Surrogate-model predictions for known or invented materials

Task: estimate the ML-r²SCAN with HSE06 band edges result for the point defect O(N) in orthorhombic SnZn2SiN4 (Pmn21, No. 31) (remark: further charges may be stable).
Answer: (+1/0) donor level below the conduction band 0.01 eV

Task: estimate the ML-GW (G0W0@r²SCAN) result for monoclinic La2CaGeO6 (P21/c, No. 14).
Answer: estimated SOC-corrected band gap 6.91 eV

Q: What does ML-DFT (r2SCAN) give for monoclinic Mg4Si7O18 (Cm, No. 8)?
A: The αe is 2.32.

Q: What does ML-r²SCAN+rVV10 give for monoclinic C10H21ClO3 (P21, No. 4)?
A: The electron density-of-states effective mass is 2.62 m₀.

Task: estimate the ML-DFT (r2SCAN) result for tetragonal CaSb4Ga2 (P42/mnm, No. 136).
Answer: ρ × λ (best axis) 41.1 ×10⁻¹⁶ Ω m²

Task: estimate the ML-DFT (r2SCAN) result for BrNO5 (Cc) (at 300 K).
Answer: percent 4-phonon contribution to τ⁻¹ of heat-carrying phonons 23.7

Q: What does ML-r²SCAN shifted to the HSE06 gap give for trigonal Sn7Ca12Ba2 (P-3, No. 147)?
A: The direct-transition absorption onset at α = 1 × 10⁴ cm⁻¹ is 0.71 eV.

Q: What does ML-DFT (r2SCAN) give for Sc8Sb3NSe4 (R-3m)?
A: The solar absorptivity of the opaque material is 59.3 %.